Estimated by a model fitted to DFT

Mg incorporated on the Sc sublattice complexed with Re incorporated on the Sc sublattice in cubic Sc2O3 was studied in ML-hybrid DFT (HSE06), where its pairing energy (positive if bound) for Mg(Sc)^- + Re(Sc)^3+ → (Mg(Sc)–Re(Sc))^2+ equals 0.91 eV.
Within estimated hybrid DFT (HSE06), Zn incorporated on the Si sublattice complexed with a C vacancy in 4H-SiC is found to have a pairing energy (positive if bound) for Fermi level at the conduction band minimum of 0.59 eV.
Within ML-hybrid DFT (HSE06), a substitutional Ge impurity complexed with vanadium in an interstitial position in diamond cubic Si in Fd-3m, no. 227 is found to have a pairing energy (positive if bound) for Ge(Si)^0 + vanadium(i)^2+ → (Ge(Si)–vanadium(i))^2+ of 0.01 eV.
Be on Si's site next to Ta on Si's site in Si2N2O in Cmc21 was studied in ML-estimated hybrid DFT (HSE06), where its pairing energy (positive if bound) for Fermi level in the middle of the gap equals 1.93 eV.
Hf incorporated on the Y sublattice complexed with N in an interstitial position in C-type Y2O3 was studied in ML-predicted hybrid DFT (HSE06) (remark: shallow levels aren't counted), where its ε(2+/3+) − Ev equals 1.43 eV.
Ca migration by the vacancy mechanism in Ir in Fm-3m (fcc, on Ir's site, paired with a vacancy of Ir) was studied in ML-predicted DFT (r2SCAN), where its migration barrier equals 2.58 eV.
As incorporated on the O sublattice complexed with Zr incorporated on the In sublattice in cubic In2O3 was studied in ML-hybrid DFT (HSE06) (remark: shallow levels aren't counted), where its ε(0/2+) − Ev equals 1.63 eV.
Mn on Zr's site next to a vacancy of Si in ZrSiO4 in I41/amd was studied in ML-estimated hybrid DFT (HSE06), where its pairing energy (positive if bound) for Mn(Zr)^- + V(Si)^4- → (Mn(Zr)–V(Si))^5- equals -0.96 eV.
Within ML-estimated DFT (r2SCAN), diffusion of the P(Cu)-V(Cu) complex in Cu in Fm-3m, no. 225 (fcc) is found to have a migration barrier of 0.76 eV.
La on Si's site next to Y on Si's site in β-Si3N4 in P63/m was studied in estimated hybrid DFT (HSE06), where its pairing energy (positive if bound) for La(Si)^+ + Y(Si)^+ → (La(Si)–Y(Si))^2+ equals 0.73 eV.
Diffusion of interstitial Zr in GaSb in F-43m, no. 216 (zinc-blende, q=+1) was studied in ML-predicted DFT (r2SCAN), where its migration barrier equals 1.59 eV.
Within estimated DFT (r2SCAN), Si migration by the interstitial mechanism in CaF2 in Fm-3m (fluorite-type, charge +4) is found to have a migration barrier of 2.29 eV.
Within ML-predicted DFT (r2SCAN), diffusion of interstitial Re in GaP in F-43m, no. 216 (zinc-blende, q=-1) is found to have a migration barrier of 1.15 eV.
Within surrogate hybrid DFT (HSE06), S incorporated on the P sublattice complexed with Si incorporated on the P sublattice in cubic InP in F-43m, no. 216 is found to have a pairing energy (positive if bound) for Fermi level at the valence band maximum of 0.26 eV.
Within estimated hybrid DFT (HSE06), F on O's site next to Mo on Si's site in HfSiO4 in I41/amd is found to have a pairing energy (positive if bound) for F(O)^+ + Mo(Si)^2+ → (F(O)–Mo(Si))^3+ of -0.74 eV.
Within ML-hybrid DFT (HSE06), Cd incorporated on the Mg sublattice complexed with vanadium in an interstitial position in MgO in Fm-3m, no. 225 is found to have a pairing energy (positive if bound) for Cd(Mg)^0 + vanadium(i)^3+ → (Cd(Mg)–vanadium(i))^3+ of 0.25 eV.
Within ML-hybrid DFT (HSE06), F incorporated on the O sublattice complexed with N in an interstitial position in β-Ga2O3 (remark: shallow levels aren't counted) is found to have an ε(+/2+) − Ev of 1.87 eV.
Within ML-predicted hybrid DFT (HSE06), O on Ge's site next to interstitial Cl in α-quartz GeO2 in P3121 is found to have a pairing energy (positive if bound) for Fermi level at the conduction band minimum of 1.26 eV.
As incorporated on the Sn sublattice complexed with Ti incorporated on the Sn sublattice in tetragonal rutile SnO2 was studied in surrogate hybrid DFT (HSE06), where its pairing energy (positive if bound) for As(Sn)^+ + Ti(Sn)^0 → (As(Sn)–Ti(Sn))^+ equals 0.16 eV.
Within ML-hybrid DFT (HSE06), K incorporated on the Hf sublattice complexed with F in an interstitial position in polar orthorhombic HfO2 in Pca2_1, no. 29 (remark: shallow levels aren't counted) is found to have an ε(−/0) − Ev of 1.24 eV.
K incorporated on the Zr sublattice complexed with Li in an interstitial position in ordered Hf0.5Zr0.5O2 in Pc, no. 7 (an ordered alloy) was studied in ML-hybrid DFT (HSE06), where its pairing energy (positive if bound) for neutral defects equals 4.76 eV.
Within estimated DFT (r2SCAN), diffusion of the Te(O)-V(O) complex in Al2O3 in C2/m, no. 12 (θ-phase, q=+1) is found to have a migration barrier of 3.48 eV.
C on Al's site next to Zr on Al's site in wurtzite AlN in P63mc was studied in surrogate hybrid DFT (HSE06), where its pairing energy (positive if bound) for C(Al)^+ + Zr(Al)^+ → (C(Al)–Zr(Al))^2+ equals 0.08 eV.
Diffusion of interstitial Be in Al5Y3O12 in Ia-3d, no. 230 (garnet, q=+2) was studied in ML-predicted DFT (r2SCAN), where its migration barrier equals 0.86 eV.
K migration by the interstitial mechanism in SnO in P4/nmm (tetragonal, charge +1) was studied in surrogate DFT (r2SCAN), where its migration barrier equals 0.58 eV.
Within ML-hybrid DFT (HSE06), In incorporated on the B sublattice complexed with Sr incorporated on the B sublattice in hexagonal BN (remark: shallow levels aren't counted) is found to have an ε(+/2+) − Ev of 0.11 eV.
Nb on Al's site next to interstitial Cl in rhombohedral LaAlO3 in R-3c was studied in ML-predicted hybrid DFT (HSE06), where its pairing energy (positive if bound) for neutral defects equals 1.97 eV.
Within surrogate hybrid DFT (HSE06), Cd incorporated on the Ga sublattice complexed with Y incorporated on the Ga sublattice in CuAu-I ordered In0.5Ga0.5As in P-4m2, no. 115 (an ordered alloy) is found to have a pairing energy (positive if bound) for neutral defects of 0.03 eV.
Within ML-estimated hybrid DFT (HSE06), a substitutional Be impurity complexed with a substitutional Bi impurity in C in Fd-3m, no. 227 (remark: shallow levels aren't counted) is found to have an ε(0/+) − Ev of 2.56 eV.
Within ML-predicted hybrid DFT (HSE06), Fe incorporated on the Ga sublattice complexed with Mn incorporated on the Ga sublattice in ZnGaInO4 in P2/m, no. 10 (an ordered alloy) is found to have a pairing energy (positive if bound) for Fe(Ga)^0 + Mn(Ga)^2+ → (Fe(Ga)–Mn(Ga))^2+ of 0.05 eV.
Be incorporated on the Ga sublattice complexed with Sr incorporated on the Ga sublattice in wurtzite GaN in P6_3mc, no. 186 was studied in estimated hybrid DFT (HSE06) (remark: shallow levels aren't counted), where its ε(2−/−) − Ev equals 1.58 eV.
Within estimated hybrid DFT (HSE06), B on Mo's site next to La on Mo's site in 2H-MoS2 in P63/mmc (remark: shallow levels aren't counted) is found to have an Ec − ε(2−/−) of 0.63 eV.